Calculated results with some random noise added

Compound, System, Theory, Remark, Binding energy (positive if they attract) (Fermi level at the host's own trapped hole's level) [eV]
baddeleyite-type HfO2, F on O's site next to N on O's site, approximate HSE06, F_O–N_O(+6) may not be converged; the host may rearrange around N_O(+6); N_O(+6) may not be converged, -0.88